A fitted model's guesses for real and hypothetical materials:

We ran ML-HSE06 + SOC on the In0.125Al0.875As/Zn0.75Mg0.25S0.25Se0.75 heterojunction on In0.375Al0.625As(001) (remark: this method failed a lab check) and found that its VBO (In0.125Al0.875As relative to Zn0.75Mg0.25S0.25Se0.75) is 0.8 eV. When the InAs0.0625P0.9375/zinc telluride heterojunction on CdS0.625Te0.375(001) is calculated with ML-HSE06 + SOC (remark: this method failed a lab check), the VBO (InAs0.0625P0.9375 relative to ZnTe) is -0.2 eV. We ran ML-HSE06 + SOC on GaAs0.5625Sb0.4375/Si0.46875Ge0.53125 on GaAs(110) (remark: this method failed a lab check) and found that its VBO (GaAs0.5625Sb0.4375 relative to Si0.46875Ge0.53125) is 0.3 eV. When the Al0.6875Ga0.3125Sb/AlAs0.25Sb0.75 heterojunction on In0.25Al0.75Sb(001) is calculated with ML-HSE06 + SOC (remark: this method failed a lab check), the VBO (Al0.6875Ga0.3125Sb relative to AlAs0.25Sb0.75) is 0.2 eV. When Zn0.4375Cd0.5625Se/In0.5625Al0.4375As on GaSb(001) is calculated with ML-HSE06 + SOC (remark: this method failed a lab check), the VBO (Zn0.4375Cd0.5625Se relative to In0.5625Al0.4375As) is -0.6 eV. We ran ML-HSE06 + SOC on the In0.5625Al0.0625Ga0.375As/In0.5Ga0.5As0.25P0.75 heterojunction on In0.875Al0.125P(001) (remark: this method failed a lab check) and found that its VBO (In0.5625Al0.0625Ga0.375As relative to In0.5Ga0.5As0.25P0.75) is 0.2 eV. We ran ML-HSE06 + SOC on the Si0.03125Ge0.96875/ZnS0.375Se0.625 heterojunction on ZnS0.125Se0.875(001) (remark: this method failed a lab check) and found that its VBO (Si0.03125Ge0.96875 relative to ZnS0.375Se0.625) is 1.7 eV. When the AlAs0.875P0.125/GaAs0.875P0.125 heterojunction on GaAs(001) is calculated with ML-HSE06 + SOC (remark: this method failed a lab check), the VBO (AlAs0.875P0.125 relative to GaAs0.875P0.125) is -0.6 eV.